Machine-learning estimates, not calculations

At the estimated HSE06 level, the Ag-on-Si substitution with the Se_Si substitutional defect as its nearest neighbour in silicon shows an energy gain upon Ag_Si(0) + Se_Si(+2) → Ag_Si–Se_Si(+2) of 1.24 eV.
According to ML-HSE06, the first-neighbour pair formed by C at an interstitial site and the F_O substitutional defect in polar orthorhombic HfO2 has an energy released by the reaction F_O(-1) + C_i(-2) → F_O–C_i(-3) of 1.08 eV.